Crystal & Space group & Method & Result \\
\hline
Ca2SnBi5 & Cmmm & ML-r2SCAN+rVV10 & B/G 5.17 \\
DyZrSi10Rh8 & P4/mmm & ML-r2SCAN & (ρλ)_max (worst transport axis) 60 ×10⁻¹⁶ Ω m² \\
Pt3Zn & Pmmn & ML-r2SCAN & square root of the mean-square Fermi velocity 3.30 ×10⁵ m/s \\
Co-Ru-Rh compound CoRuRh$_{6}$ & P4/mmm & ML-r2SCAN & resistivity scaling figure of merit ρλ for the best axis 7.2 ×10⁻¹⁶ Ω m² \\
Sr$_{2}$AlFe$_{9}$Ag$_{4}$Sn$_{4}$ & R$\bar{3}$m & ML-r2SCAN & heat of formation with spin-orbit effects included -0.02 eV/atom \\
Nb2CoGa & P4/mmm & ML-r2SCAN & (ρλ)_max (worst transport axis) 17.8 ×10⁻¹⁶ Ω m² \\
Rb8HBr3Cl4 & R-3m & ML-r2SCAN+rVV10 & hole eff. mass (ab plane) 20.0 m_0 \\
LaF$_{3}$ (lanthanum fluoride) & R3 & ML-r2SCAN & Fröhlich polaron coupling constant for holes 11.2 \\